Surrogate-model predictions

alpha-GaN, N self-interstitial neighboring interstitial C (N(i)–C(i)); estimated HSE06; binding energy of the complex ((C(i)–N(i)) (q = +3) formed from C(i) (q = +2) + N(i) (q = +1), positive = bound) 0.6 eV
quartz (O2Si) [#154], interstitial Cu neighboring substitutional Cd on the Si site (Cu(i)–Cd(Si)); surrogate HSE06; binding energy of the complex ((Cd(Si)–Cu(i)) (q = -3) formed from Cd(Si) (q = -2) + Cu(i) (q = -1), positive = bound) -0.18 eV
ferroelectric orthorhombic HfO2, substitutional Lu on the Hf site neighboring substitutional Ag on the Hf site (Lu(Hf)–Ag(Hf)); ML-predicted HSE06; binding energy of the complex ((Ag(Hf)–Lu(Hf)) (q = +1) formed from Ag(Hf) (q = +1) + Lu(Hf) (q = 0), positive = bound) 0.7 eV
α-Al2O3 [#167], Al self-interstitial neighboring substitutional Zn on the Al site (Al(i)–Zn(Al)); estimated HSE06; binding energy of the complex (neutral pair from neutral constituents, positive = bound) 8.08 eV
3C-CSi, interstitial F neighboring substitutional In on the C site (F(i)–In(C)); ML-predicted HSE06; binding energy of the complex ((In(C)–F(i)) (q = 0) formed from In(C) (q = +1) + F(i) (q = -1), positive = bound) 1.56 eV
zircon-type HfO4Si, substitutional Mo on the Hf site neighboring substitutional Mg on the Hf site (Mo(Hf)–Mg(Hf)); ML-estimated HSE06; binding energy of the complex (Fermi energy at mid-gap, positive = bound) 0.33 eV
2H-Se2W, substitutional Zn on the W site neighboring substitutional P on the Se site (Zn(W)–P(Se)); surrogate HSE06; binding energy of the complex ((P(Se)–Zn(W)) (q = -1) formed from P(Se) (q = -1) + Zn(W) (q = 0), positive = bound) 0.47 eV
GaInO4Zn [#10], substitutional La on the Ga site neighboring substitutional Ba on the In site (La(Ga)–Ba(In)), alloy in an ordered configuration; ML-HSE06; binding energy of the complex ((Ba(In)–La(Ga)) (q = 0) formed from Ba(In) (q = 0) + La(Ga) (q = 0), positive = bound) 0.18 eV
ordered Hf0.5Zr0.5O2 [#7], interstitial Fe neighboring substitutional Ga on the Zr site (Fe(i)–Ga(Zr)), alloy in an ordered configuration; ML-predicted HSE06; binding energy of the complex (neutral pair from neutral constituents, positive = bound) 3.5 eV
rutile GeO2, interstitial H neighboring substitutional S on the O site (H(i)–S(O)); estimated HSE06; binding energy of the complex ((S(O)–H(i)) (q = +5) formed from S(O) (q = +4) + H(i) (q = +1), positive = bound) -0.93 eV
zinc-blende InP [F-43m], N on P's site next to Sb on In's site; estimated HSE06; binding energy of the complex (Fermi energy at mid-gap, positive = bound) 0.05 eV
diamond cubic Si [Fd-3m], C on Si's site next to interstitial vanadium (V, which isn't a vacancy); surrogate HSE06; binding energy of the complex (neutral pair from neutral constituents, positive = bound) 0.26 eV